# Properties predicted by machine learning for materials that may not exist

Task: estimate the ML-DFT (r2SCAN) result for YAg4As (Cmmm, #65).
Answer: ε_2 at 1.25 eV excluding the intraband (Drude) term 23.4

Q: What does ML-DFT (r2SCAN) give for Zr4RhZn2Ga (R-3m, #166)?
A: The ε_2 at 1.25 eV excluding the intraband (Drude) term is 33.3.

Q: What does ML-DFT (r2SCAN) give for ZrTa3Co3Ir18Ru3 (P4/mmm, #123)?
A: The ε_2 at 1.25 eV excluding the intraband (Drude) term is 50.4.

Q: What does ML-DFT (r2SCAN) give for Au8In2Ca (P-1, #2)?
A: The ε_2 at 1.25 eV excluding the intraband (Drude) term is 36.4.

Q: What does ML-DFT (r2SCAN) give for LaRuSn (Pnma, #62)?
A: The ε_2 at 1.25 eV excluding the intraband (Drude) term is 21.8.

Task: estimate the ML-DFT (r2SCAN) result for Mn3Fe3Co4SnRh (P1).
Answer: ε_2 at 1.25 eV excluding the intraband (Drude) term 24.9

Q: What does ML-DFT (r2SCAN) give for Y12Co2B7Au44 (C2/m)?
A: The ε_2 at 1.25 eV excluding the intraband (Drude) term is 30.3.

Q: What does ML-DFT (r2SCAN) give for Y3Ga4Mg4 (I4/mmm)?
A: The ε_2 at 1.25 eV excluding the intraband (Drude) term is 29.2.

Q: What does ML-DFT (r2SCAN) give for TiNi5Cu2 (I4/mmm, #139)?
A: The ε_2 at 1.25 eV excluding the intraband (Drude) term is 54.6.

Q: What does ML-DFT (r2SCAN) give for Ac10ScGa2Te9 (P4/nmm, #129)?
A: The ε_2 at 1.25 eV excluding the intraband (Drude) term is 10.4.

Task: estimate the ML-r²SCAN+rVV10 result for Ge5AsS4 (I4/mmm).
Answer: ε_2 at 1.25 eV excluding the intraband (Drude) term 28.1

Task: estimate the ML-DFT (r2SCAN) result for Sr2Ca3Mg5Pd8 (Pm).
Answer: ε_2 at 1.25 eV excluding the intraband (Drude) term 23.0